Approximate values from a learned model for real and hypothetical materials:

formula, theory, result
lead selenide (110) with a CuBS2(110) overlayer, ML-r2SCAN+rVV10 with HSE06 band edges, valence band lineup (CuBS2 measured from PbSe) -0.76 eV
manganese titanate (0001) with a tetraindium tritelluride (010) overlayer, ML-r2SCAN+rVV10 with HSE06 band edges, valence band lineup (In4Te3 measured from MnTiO3) 1.62 eV
Fm-3m NaCl(110) on R3c LiNbO3(11-20), ML-r2SCAN+rVV10 with HSE06 band edges, valence band lineup (NaCl measured from LiNbO3) 0.19 eV
Cc Cu2SiSe3(010) on P63/mmc GaSe(0001), ML-r2SCAN+rVV10 with HSE06 band edges, valence band lineup (Cu2SiSe3 measured from GaSe) -0.10 eV